Surrogate-model predictions

ML-HSE06 run on β-Si3N4, vacancy of N next to interstitial K (remark: shallow levels aren't counted) finished: thermodynamic +1/0 level above the valence band = 1.93 eV
ML-HSE06 run on monoclinic HfO2, 1NN complex of Ta occupying one Hf site with Nb occupying one Hf site (remark: shallow levels aren't counted) finished: transition level above valence band (+1/0) = 4.25 eV
ML-estimated HSE06 run on HfZrO4 (Pc), one N atom in place of a host O atom adjacent to Hf occupying one O site, an ordered alloy (remark: shallow levels aren't counted) finished: transition level above valence band (-1/-2) = 5.09 eV
ML-predicted HSE06 run on 4H-SiC, nearest-neighbor pair of Se substituting for Si and In at a Si site (remark: shallow levels aren't counted) finished: thermodynamic +1/0 level above the valence band = 2.33 eV
ML-estimated HSE06 run on wurtzite GaN, extra, interstitial manganese atom beside phosphorus substituting for gallium (remark: shallow levels aren't counted) finished: thermodynamic +1/0 level above the valence band = 2.81 eV
surrogate HSE06 run on beta-Ga2O3 (C2/m), V_Ga-O_i complex (remark: shallow levels aren't counted) finished: position of the +1/0 level above the VBM = 1.58 eV
ML-HSE06 run on tetragonal SrTiO3, nearest-neighbor pair of Zr substituting for Sr and F on the O site (remark: shallow levels aren't counted) finished: thermodynamic +3/+2 level above the valence band = 3.24 eV
ML-predicted HSE06 run on corundum (Al2O3), complex of a Hf_Al substitution and a Te_O substitution (remark: shallow levels aren't counted) finished: transition level above valence band (+3/+2) = 1.34 eV
ML-predicted HSE06 run on cubic BN, Ag-on-B substitution adjacent to one P atom in place of a host B atom (remark: shallow levels aren't counted) finished: +2/+1 level, VBM-referenced = 0.22 eV
ML-predicted HSE06 run on wurtzite AlN, complex of Fe at an Al site and Mn in place of one Al atom (remark: shallow levels aren't counted) finished: transition level for -1/-2 relative to the VBM = 4.06 eV
ML-estimated HSE06 run on diamond, Co_i-Cu_i pair (remark: shallow levels aren't counted) finished: +1/0 ionization level above the VBM = 2.78 eV